Estimated by a model fitted to DFT

surrogate HSE06 run on SiC (space group P63mc), Mg migration by the vacancy mechanism, 4H, on Si's site, paired with a vacancy of Si, charge -4 finished: migration energy = 3.65 eV
surrogate HSE06 run on bixbyite In2O3 (space group Ia-3), Sc at a site normally held by In immediately neighbouring substitutional P on the In site finished: fixed-charge binding energy (q = +2) = 0.31 eV
estimated HSE06 run on HfO2 (space group Pca21), single Li atom replacing Hf and N substituting for O side by side (remark: shallow levels aren't counted) finished: transition level above valence band (-2/-3) = 2.87 eV
ML-predicted HSE06 run on C (space group Fd-3m), complex of S on the C site and a Sb atom occupying a C site (remark: shallow levels aren't counted) finished: transition level above valence band (+2/+1) = 1.63 eV